Surrogate-model predictions

1. α-Al2O3, Fe on Al's site next to Si on Al's site: ML-estimated HSE06 (remark: shallow levels aren't counted) ε(-2/-3) measured down from the conduction band edge 0.34 eV
2. zinc-blende AlAs, nearest-neighbor pair of W substituting for Al and substitutional Be on the Al sublattice: ML-predicted HSE06 (remark: shallow levels aren't counted) transition level below conduction band (0/-1) 0.33 eV
3. zinc-blende GaAs, substitutional germanium on the gallium sublattice beside substitutional fluorine on the arsenic sublattice: estimated HSE06 (remark: shallow levels aren't counted) +3/+1 level below the conduction band minimum 1.22 eV
4. baddeleyite-type HfO2, nearest-neighbor pair of an oxygen vacancy and a B_Hf substitution: estimated HSE06 (remark: shallow levels aren't counted) energy of the +1/0 transition below the conduction band bottom 1.36 eV
5. monoclinic ZrO2 in P21/c, complex of substitutional gallium on the zirconium sublattice and lithium replacing a zirconium atom: estimated HSE06 (remark: shallow levels aren't counted) +1/0 transition level relative to the CBM (downward) 4.58 eV
6. Si2N2O in Cmc21, complex of lithium in place of one silicon atom and a missing oxygen atom: surrogate HSE06 (remark: shallow levels aren't counted) transition level below conduction band (+1/-1) 5.01 eV
7. Hf0.5Zr0.5O2 in hafnia's polar orthorhombic form, with Hf and Zr in alternate (001) planes, Al_Hf-Be_Zr pair: estimated HSE06 (remark: shallow levels aren't counted) ε(+1/0) measured down from the conduction band edge 4.7 eV
8. h-BN in P63/mmc, 1NN complex of Nb at a site normally held by B with a single H interstitial: ML-HSE06 (remark: shallow levels aren't counted) 0/-1 level below the conduction band minimum 1.26 eV
9. bixbyite Y2O3, complex of substitutional Be on the Y sublattice and Zr substituting for Y: ML-HSE06 (remark: shallow levels aren't counted) energy of the -1/-2 transition below the conduction band bottom 0.22 eV
10. zinc-blende SiGe, nearest-neighbour pair of Ag occupying one Si site and the Cr_Ge substitutional defect, an ordered alloy: ML-predicted HSE06 (remark: shallow levels aren't counted) 0/-1 level below the conduction band minimum 0.57 eV
11. 4H-SiC, interstitial Co atom and a single Cl interstitial side by side: ML-HSE06 (remark: shallow levels aren't counted) transition level below conduction band (0/-1) 0.21 eV
12. zinc-blende GaP, In occupying one Ga site paired with Re on the Ga sublattice at nearest-neighbour distance: estimated HSE06 (remark: shallow levels aren't counted) transition level below conduction band (+1/0) 1.27 eV
13. beta-Ga2O3 in C2/m, Na at a site normally held by Ga and an interstitial O atom on neighbouring sites: surrogate HSE06 (remark: shallow levels aren't counted) energy of the +2/+1 transition below the conduction band bottom 3.57 eV
14. diamond-cubic Ge in Fd-3m, F on the Ge sublattice directly beside the N_i defect: surrogate HSE06 (remark: shallow levels aren't counted) distance of the +2/+1 level below the conduction band 0.6 eV
15. diamond, extra, interstitial Li atom beside interstitial Cl: ML-estimated HSE06 (remark: shallow levels aren't counted) distance of the +2/+1 level below the conduction band 3.92 eV
16. quartz-type GeO2, empty O lattice site as a nearest neighbour of Ta occupying one Ge site: surrogate HSE06 (remark: shallow levels aren't counted) distance of the +3/+1 level below the conduction band 3.22 eV
17. bixbyite In2O3, C_O-V_In complex: estimated HSE06 (remark: shallow levels aren't counted) +5/+3 level below the conduction band minimum 1.28 eV
18. rutile SnO2, H_i interstitial beside interstitial Cu: ML-estimated HSE06 (remark: shallow levels aren't counted) CBM-referenced depth of ε(+2/0) 0.06 eV
19. wurtzite AlN, complex of manganese in place of one aluminum atom and a missing aluminum atom: ML-HSE06 (remark: shallow levels aren't counted) charge transition level (-1/-2) below the conduction band minimum 3.11 eV
20. rutile TiO2, Al atom occupying a Ti site beside substitutional Ag on the Ti sublattice: ML-estimated HSE06 (remark: shallow levels aren't counted) charge transition level (-2/-4) below the conduction band minimum 2.11 eV
21. silicon, gold substituting for silicon paired with substitutional platinum on the silicon sublattice: surrogate HSE06 (remark: shallow levels aren't counted) CBM-referenced depth of ε(+1/0) 0.83 eV
22. zircon, ZrSiO4, substitutional Ba on the Si sublattice next to Cu replacing a Zr atom: surrogate HSE06 (remark: shallow levels aren't counted) transition level below conduction band (-4/-5) 2.08 eV
23. Cu2O in Pn-3m, complex of a Nb_Cu substitution and interstitial lithium: estimated HSE06 (remark: shallow levels aren't counted) ε(+3/+2) measured down from the conduction band edge 1.55 eV
24. wurtzite BeO, substitutional Nb on the Be site adjacent to Zn occupying one Be site: ML-HSE06 (remark: shallow levels aren't counted) transition level below conduction band (-2/-3) 0.86 eV
25. zinc-blende InP, B on the In sublattice and Ta at a site normally held by In on neighbouring sites: ML-predicted HSE06 (remark: shallow levels aren't counted) +2/+1 level below the conduction band minimum 0.38 eV
26. InGaZnO4 in P2/m, one Cr atom in an interstitial position immediately neighbouring O at an interstitial site, an ordered alloy: estimated HSE06 (remark: shallow levels aren't counted) distance of the +3/+2 level below the conduction band 2.01 eV